Machine-learning estimates, not calculations

With surrogate DFT-HSE06, we obtain for Y incorporated on the In sublattice complexed with interstitial Cl in InP (indium monophosphide) a binding energy for EF = Ev + Eg/2 (positive = bound) of 0.34 eV.
With estimated DFT-HSE06, we obtain for interstitial Be next to interstitial Ni in C (Fd-3m) a binding energy for neutral pair from neutral constituents (positive = bound) of 1.5 eV.
With ML-estimated DFT-HSE06, we obtain for F incorporated on the O sublattice complexed with La incorporated on the Ge sublattice in quartz-type germanium(IV) oxide a binding energy for F_O⁺¹ + La_Ge⁰ → (F_O-La_Ge)⁺¹ (positive = bound) of 1.5 eV.
With ML-predicted DFT-HSE06, we obtain for Hf on In's site next to a vacancy of O in bixbyite In2O3 (Ia-3) a binding energy for neutral pair from neutral constituents (positive = bound) of -0.56 eV.
Calculations on Mo incorporated on the Si sublattice complexed with the Si vacancy in 4H-carborundum with estimated DFT-HSE06 yield a binding energy for Mo_Si⁰ + V_Si⁻² → (Mo_Si-V_Si)⁻² (positive = bound) of 1.35 eV.
Calculations on C incorporated on the As sublattice complexed with Re incorporated on the Ga sublattice in GaAs (gallium monoarsenide) with ML-predicted DFT-HSE06 yield a binding energy for neutral pair from neutral constituents (positive = bound) of 0.99 eV.
With ML-predicted DFT-HSE06, we obtain for the Zn vacancy complexed with interstitial F in ZnO (zinc monoxide) (remark: shallow levels aren't counted) a (0/+1) thermodynamic transition level above the valence band edge of 0.35 eV.
Calculations on a Sb substitutional complexed with interstitial Mn in Ge (germanium) with ML-predicted DFT-HSE06 yield a binding energy for neutral pair from neutral constituents (positive = bound) of 0.16 eV.